Surrogate-model predictions

ML-HSE run on diamond cubic silicon (Fd-3m, No. 227), interstitial nitrogen paired with interstitial vanadium finished: E_bind (energy cost of separating the pair) for (N_i-vanadium_i)⁰ from N_i¹⁻ + vanadium_i¹⁺ = 2.29 eV
ML-predicted HSE06 run on 4H-SiC (P63mc), Sn at a Si site beside O in place of one C atom finished: binding energy for O_C(+1) + Sn_Si(0) → O_C–Sn_Si(+1) = 0.76 eV
ML-estimated HSE06 run on wurtzite AlN (P63mc), nearest-neighbour pair of the Sr-on-Al substitution and the Sn-on-Al substitution finished: binding energy (Fermi level at mid-gap) = 0.53 eV
surrogate HSE06 run on β-Ga2O3, Cl_O-Mo_Ga pair finished: energy lowering upon pairing, Cl_O(+1) + Mo_Ga(0) → Cl_O–Mo_Ga(+1) = 0.02 eV
ML-HSE06 run on 2H-WSe2, extra, interstitial F atom beside Si on the Se site finished: binding energy when E_F lies at the conduction band's bottom = -0.49 eV
ML-predicted HSE06 run on rutile GeO2 (P42/mnm), zirconium at a germanium site beside a phosphorus atom occupying an oxygen site finished: binding energy for E_F pinned at the conduction band's bottom = -0.31 eV
estimated HSE06 run on cubic BAs (F-43m), Cu interstitial beside an As vacancy finished: complex binding energy, v_As(0) + Cu_i(+1) → v_As–Cu_i(+1) = 1.97 eV
ML-HSE06 run on α-quartz SiO2, nearest-neighbor pair of Li substituting for Si and Ga replacing a Si atom finished: binding energy (positive if they attract) (between neutral defects) = 2.25 eV